Q: What does ML-r2SCAN+rVV10 give for triclinic PPbSe3 (P-1)?
A: The formation energy is -0.38 eV per atom.